tetragonal CoCu$_{2}$LaSn [P4/nmm]
functional: ML-r²SCAN
states at the Fermi level: 0.48 per eV per atom

triclinic CrCuF$_{6}$Sr [P-1]
functional: ML-r2SCAN+U
largest atomic moment: 2.5 μB

GdNbO$_{4}$(010) grown on cubic ZnS(110)
functional: ML-r2SCAN+rVV10
shortest distance across: 2.1 Å

orthorhombic AuO$_{6}$Sc$_{2}$Y [Imma]
functional: ML-r2SCAN+rVV10
density: 6.3 g/cm³